Surrogate-model predictions

Calculations on Pnma SnSe(100) on I4/mmm La2O2Te(101) with estimated r2SCAN+rVV10 yield an ideal work of separation of 0.61 J/m².

With estimated r2SCAN+rVV10, we obtain for P63/mmc Tm(0001) on R-3m RbHoSe2(10-14) (remark: this method failed a lab check: work of separation) an ideal work of separation of 1.43 J/m².

With estimated r2SCAN+rVV10, we obtain for I-4 Zr3Te(110) on Fm-3m Ni(100) an ideal work of separation of 4.38 J/m².

Calculations on La(111) on K-ended KMgF3(001) (cubic perovskite structure) with estimated r2SCAN+rVV10 (remark: this method failed a lab check: a work of adhesion's change between two substrates) yield an ideal work of separation of 0.52 J/m².

With estimated r2SCAN+rVV10, we obtain for the orthorhombic TiGe$_2$(111)/tetragonal Zr$_5$Te$_4$(110) interface an ideal work of separation of 1.08 J/m².

With estimated r2SCAN+rVV10, we obtain for the cubic NaBr(100)/orthorhombic PdP$_2$O$_6$(010) interface an ideal work of separation of 0.27 J/m².

With estimated r2SCAN+rVV10, we obtain for the monoclinic B$_4$C(010)/cubic KCl(100) interface an ideal work of separation of 0.3 J/m².

Calculations on P6/mmm YB2(10-11) on Fm-3m Ir(111) with estimated r2SCAN+rVV10 yield an ideal work of separation of 4.12 J/m².

Calculations on Fm-3m Au(100) on Im-3m Li(111) with estimated r2SCAN+rVV10 yield an ideal work of separation of 2.86 J/m².

Calculations on a Sr(111)/KCl(110) stack with estimated r2SCAN+rVV10 (remark: this method failed a lab check: a work of adhesion's change between two substrates) yield an ideal work of separation of 0.37 J/m².

With estimated r2SCAN+rVV10, we obtain for the cubic ZrRh$_3$(100)/hcp Lu(10$\bar{1}$0) interface an ideal work of separation of 5.07 J/m².

With estimated r2SCAN+rVV10, we obtain for the A15 Nb$_3$Te(111)/trigonal SrMg$_2$Bi$_2$(0001) interface (remark: this method failed a lab check: work of separation) an ideal work of separation of 1.86 J/m².

With estimated r2SCAN+rVV10, we obtain for P63/mmc Zn(10-10) on R-3c Al2O3(0001) (remark: this method failed a lab check: work of separation) an ideal work of separation of 0.93 J/m².

Calculations on a Tl(0001)/O-terminated PtCoO$_2$(01$\bar{1}$1) stack with estimated r2SCAN+rVV10 (remark: this method has passed no lab check, and failed one on pairs that react) yield an ideal work of separation of 1.64 J/m².

Calculations on I4/mmm TaNi2(001) on P-31c Ti6O(10-10) with estimated r2SCAN+rVV10 yield an ideal work of separation of 4.71 J/m².

With estimated r2SCAN+rVV10, we obtain for the trigonal SrMg$_2$As$_2$(10$\bar{1}$1)/orthorhombic GeS(100) interface an ideal work of separation of 0.52 J/m².